Task: estimate the ML-HSE06 result for an interstitial H atom (H$_{i}$) in PtSbSi (Pbca) (remark: further charges may be stable).
Answer: (+/0) level relative to the valence band maximum 0.29 eV

Task: estimate the ML-r2SCAN+rVV10 with HSE06 band edges result for orthorhombic Bi$_2$GeO$_5$(100) grown on orthorhombic Ca$_2$Si(100).
Answer: ΔE$_v$ (Bi$_2$GeO$_5$ relative to Ca$_2$Si) -2.91 eV

Task: estimate the ML-r2SCAN+U result for CoMgNi$_4$O$_8$ (P-1) (remark: without LO-TO splitting).
Answer: maximum zone-center phonon frequency (no LO-TO splitting) 651 cm⁻¹

Q: What does ML-r²SCAN give for Ge$_2$P$_3$Si (C2/m)?
A: The direction-averaged phonon thermal conductivity of the isotopically pure crystal at 300 K from the Boltzmann transport equation with r2SCAN is 29.5 W/m-K.

Task: estimate the ML-r2SCAN and r2SCAN+rVV10 result for GeKSb (R-3m).
Answer: ε(0) 12.7

Q: What does ML-r²SCAN give for F$_{12}$InTa$_2$Tl (P1)?
A: The electron band mass is 7.9 m0.

Task: estimate the ML-r2SCAN+rVV10 result for As2Te3Se11 (P-1) (remark: without LO-TO splitting).
Answer: maximum zone-center phonon frequency (no LO-TO splitting) 269 cm⁻¹

Q: What does ML-r2SCAN+U give for Co2AlO4 (I41/a)?
A: The estimated bandgap energy is 0.86 eV.